Estimates, from a fitted model

# ML-estimated polycrystalline bulk modulus [GPa]; ML-estimated thermal conductivity k [W/(m K)]
intermetallic BaLi0.59Cd12.41 46.8 25.7
cesium tin chloride (Cs4SnCl6) 12.4 0.333
NbSiTe 46.1 15.5
calcium cerium thulium oxide (CaCeTmO4) 118 2.19
MnW6O13 (R-3) 214 7.0
gadolinium nickel antimonide (Gd2Ni12Sb7) 127 10.5
SrMnH2PSO6 55 1.40
lanthanum aluminum sulfide (LaAlS4) 51 1.31
Cd2GeCl8(H2O)6 18.7 0.91
MnSiCu2 125 26.9
magnesium zirconium titanium germanide (MgZr2Ti6Ge3) 114 8.0
intermetallic CoSn4 79 22.2
Al2.01PdS4.43Cl1.8H0.2 18.2 2.63
Fe2.925Ca0.081Mg0.069Al1.9Ge0.24Si2.76O12 178 4.03
intermetallic Fe4LaZr12 90 3.07
Ba2FeReS6 56 1.04
Mg0.962Al0.098Si0.9306Ge0.0094O2.989 153 6.3
Ti3Si0.77Sn0.23C2 176 34.3
rubidium ruthenium oxide (Rb2RuO3) 45.2 1.72
tetragonal ScSeF (P4/nmm) 66 4.58
SCu2Al9 90 29.4
bismuth vanadium bromide (BiVBr4) 16.8 0.71
orthorhombic zinc niobium germanide (Zn5Nb2Ge5) (Cmcm) 108 16.0
La3Fe3RuPbO11 142 2.52